Estimated by a model fitted to DFT

Fm-3m Pd(100) on R-3m Ba3V2O8(01-12)
functional: estimated r²SCAN+rVV10
remark: this method failed a lab check: work of separation
work of separation W_sep: 0.85 J/m2

FeAl6 (100)/CoSn2 (101) interface
functional: estimated r²SCAN+rVV10
work of separation W_sep: 1.83 J/m2

Sb2Te (0001)/SrIn2P2 (0001) interface
functional: estimated r²SCAN+rVV10
remark: this method failed a lab check: work of separation
work of separation W_sep: 1.21 J/m2

R-3m LaCuO2(01-12) on I-4 ZnGa2Te4(100)
functional: estimated r²SCAN+rVV10
work of separation W_sep: 0.33 J/m2

HfIr3 (100)/MgH2 (110) interface
functional: estimated r²SCAN+rVV10
remark: this method failed a lab check: work of separation
work of separation W_sep: 3.04 J/m2

Ti2AlN (0001)/SnSe (100) (Pnma) interface
functional: estimated r²SCAN+rVV10
remark: this method failed a lab check: work of separation
work of separation W_sep: 2.78 J/m2

LaRh2 (100)/SiGe (110) interface
functional: estimated r²SCAN+rVV10
remark: this method failed a lab check: work of separation
work of separation W_sep: 3 J/m2

Mg4Nb2O9 (0001)/Mg2Si (111) interface
functional: estimated r²SCAN+rVV10
work of separation W_sep: 1.13 J/m2

Pa-3 PdSb2(111) on Pm-3m ZrRu(111)
functional: estimated r²SCAN+rVV10
work of separation W_sep: 3.77 J/m2

SrHg (100)/SrN2O6 (100) interface
functional: estimated r²SCAN+rVV10
remark: this method failed a lab check: work of separation
work of separation W_sep: 3.18 J/m2

RbAlF4 (100)/CaZnF4 (101) interface
functional: estimated r²SCAN+rVV10
work of separation W_sep: 0.86 J/m2

Ta (100)/Ca (111) interface
functional: estimated r²SCAN+rVV10
work of separation W_sep: 1.88 J/m2

Be (10-10)/Nb2O5 (100) interface
functional: estimated r²SCAN+rVV10
remark: this method failed a lab check: work of separation
work of separation W_sep: 1.41 J/m2

TiH2 (101)/NbIr3 (110) interface
functional: estimated r²SCAN+rVV10
work of separation W_sep: 4.26 J/m2

Co(0001) on ZnAl2O4(001) (spinel structure)
functional: estimated r²SCAN+rVV10
remark: this method failed a lab check: a work of adhesion's change between two substrates
work of separation W_sep: 1.25 J/m2

TaN (10-10) (P-62m)/Mg4Nb2O9 (0001) interface
functional: estimated r²SCAN+rVV10
remark: this method failed a lab check: work of separation
work of separation W_sep: 2.21 J/m2

TiTc (110)/NaCl (100) interface
functional: estimated r²SCAN+rVV10
remark: this method failed a lab check: work of separation
work of separation W_sep: 0.31 J/m2

cubic ZnS (110)/Sb2S3 (101) interface
functional: estimated r²SCAN+rVV10
work of separation W_sep: 0.29 J/m2

V (111)/HfSi2 (001) interface
functional: estimated r²SCAN+rVV10
work of separation W_sep: 4.18 J/m2

Xe (100)/FeGa3 (001) interface
functional: estimated r²SCAN+rVV10
work of separation W_sep: 0.25 J/m2

Fm-3m InTe(100) on P-62m CaAgP(10-10)
functional: estimated r²SCAN+rVV10
remark: this method failed a lab check: work of separation
work of separation W_sep: 1.16 J/m2

InSb (100)/CaSe (100) interface
functional: estimated r²SCAN+rVV10
work of separation W_sep: 0.37 J/m2

AuSn4 (010)/PrH2 (111) interface
functional: estimated r²SCAN+rVV10
work of separation W_sep: 1.31 J/m2

P63/mmc Ru(10-11) on I41/amd MoB(001)
functional: estimated r²SCAN+rVV10
work of separation W_sep: 5.44 J/m2